Estimates, from a fitted model

For each compound: ML-estimated Debye temperature [K]; ML-estimated shear modulus [GPa]; ML-estimated highest phonon frequency [cm⁻¹]; ML-estimated bulk modulus K [GPa]; ML-estimated thermal conductivity κ [W/(m K)]
LaPt0.4Si1.6: 346 53 395 100 10.6
Pt9Ag6Cu4Ho15: 197 31.3 195 99 11.7
Rh3CuTmSr: 270 49.2 244 118 22.4
O13In: 235 9.3 1474 13.9 1.65
V2Al0.9Mg0.1C: 662 116 681 170 34.0
Sr2Ag2YP2O4 (I4/mmm, No. 139): 323 47.4 654 80 1.77
LuNi0.646Co0.034Si3.13: 468 76 416 120 21.0
ZrLaSb: 227 33.8 185 70 7.7